Estimates, from a fitted model

Each compound, then its ML-estimated bulk modulus [GPa]
BiCuPO is 64
Co3W3N is 360
HoPO is 122
Ti$_2$AlC$_{0.41}$N$_{0.59}$ is 160
MoMnP is 210
H2PdC2I2 is 12.9
CaSi3 [Pm-3m] is 70
BeTe$_{0.75}$S$_{0.25}$ is 74
Ga2.01GeO4.48Cl1.52H0.43 is 59
In$_4$ZnSe$_7$ is 36.7
LiHoSi is 65
HoSCl is 36.9
FeNbO3F [P-62c] is 117
CoGdO$_3$ [Pnma] is 181
Sb5.97Te1.03Mo3 is 112
HoN$_2$ is 172
SrCd2In4Se8S is 36.9
Nb3Hf is 150
K(OsSb3)4 is 100
Ba3Nd2MgTa2O12 is 144
Rb$_{0.2}$Cs$_{0.8}$CdF$_3$ is 57
Y$_{13}$Ca$_5$O$_{30}$ is 141
AlHf$_2$N is 180
BOF$_7$ is 6.9
MnSc$_{1.85}$Er$_{0.15}$O$_4$ [Fd$\bar{3}$m] is 169
Sr$_{1.9}$Ba$_{0.1}$EuCu$_3$O$_{6.85}$ [Pmmm] is 116
Nb$_{0.12}$Ta$_{1.88}$C$_{0.92}$ is 263
Rh$_8$P is 260
TaClO$_2$ is 61
Ge$_2$Pt$_3$Se$_9$S is 35.9
CuGe is 102
Ru$_3$S$_4$ is 156